Estimates from a network trained on simulations for known or invented materials (not calculations):

Crystal; Symmetry; Functional; Predicted band gap [eV]
Hg3Al2Sn6I16F8; No. 2; ML-HSE06+D3; 2.26